Rough figures, taken from calculations and perturbed at random

| formula | space group | case | theory | remark | result |
|---|---|---|---|---|---|
| AlN | - | (O(N) + V(N)) complex | approximate HSE06 | - | (0/−1) CTL above the VBM 4.51 eV |
| monoclinic InGaZnO4 | P2/m | (Zn(Ga) + V(Ga)) complex, an ordered alloy | approximate HSE06 | Zn_Ga–v_Ga(+1) can rearrange into a lower defect; the host may rearrange around Zn_Ga–v_Ga(+1); the host may rearrange around Zn_Ga–v_Ga(0) | (+1/0) CTL above the VBM 0.66 eV |
| monoclinic ZrO2 | - | Cl(O) defect | approximate HSE06 | - | (0/−1) CTL above the VBM 4.93 eV |
| beta-Si3N4 | P63/m | (Ge(Si) + V(N)) complex | approximate HSE06 | - | (−2/−3) CTL below the CBM 1.63 eV |
| InP | - | (Cd(In) + S(P)) complex | approximate HSE06 | - | binding energy E_b (neutral defects, positive = bound) 1.51 eV |
| monoclinic HfO2 | - | (Lu(Hf) + Sn(Hf)) complex | approximate HSE06 | - | binding energy E_b (Lu(Hf)[0] + Sn(Hf)[0] -> (Lu(Hf)–Sn(Hf))[0], positive = bound) -0.03 eV |
| alpha-Al2O3 | R-3c | Cl on O's site next to Hf on Al's site | approximate HSE06 | Cl_O–Hf_Al(0) has rearranged away from the named sites; the host may rearrange around Cl_O–Hf_Al(0) | (+1/0) CTL above the VBM 6.77 eV |
| GaN | - | interstitial tin (Sn(i)) diffusion, +2 charge state | approximate r2SCAN | - | (0 0 1) in-plane migration barrier 0.99 eV |